Rough figures, taken from calculations and perturbed at random.

Approximate r2SCAN predicts the free energy of segregation to grain boundaries for In in Al at 700 K to be about -0.57 eV.
Going by approximate HSE06, the metastable transition level below conduction band (+3/+2) for F on O's site next to a vacancy of O in alpha-quartz SiO2 (P3221) (remark: F_O–v_O(+3) may not be converged) should be about 4.7 eV.
The approximate PBE0 transition level above valence band (-1/-3) for F on O's site next to Sr on Hf's site in HfO2 (Pca21) is about 6.3 eV.
What does approximate r2SCAN give for the migration barrier (along [0 1 0]) of interstitial He (He_i) diffusion in Ga2O3 (C2/m, #12, β-phase, neutral)? 0.75 eV.
For As substituting for Ge in an amorphous Ti0.33(Si,Ge)0.67 contact film on Si0.5Ge0.5 (sample 3, site 5, 3 Ti and 2 Si neighbors), the shift of the electron barrier expected from approximate r2SCAN (Ansatz, on VASP's structure) is about 0.02 eV.
Going by approximate HSE06, the shift of the band offsets (AlAs less GaAs) for In in place of Al or Ga at the interface of AlAs on GaAs(001) (1.56×10¹⁴ per cm²) should be about 0.01 eV.
With exchange and correlation described by approximate r2SCAN+rVV10 with HSE06 band edges, the conduction offset (film less substrate) for cubic Y3Al5O12 (110) on top of cubic PbS (110) is about 2.45 eV.
The approximate HSE06 prediction for the segregation energy (from the interior of Al0.25Ga0.75As) of Al0.25Ga0.75As on GaAs(001) with Cu incorporated interstitially at the interface (1.56×10¹⁴ cm⁻²) is about 0.0 eV.
Using approximate r2SCAN+rVV10, we find that the work of separation for rhombohedral As (0001) grown on tetragonal TaRu (101) is about 1.60 J/m².
What does approximate HSE06 give for the binding energy (positive if they attract) (between neutral defects) of N on O's site next to interstitial Cu in α-Al2O3 (R-3c)? 5.89 eV.
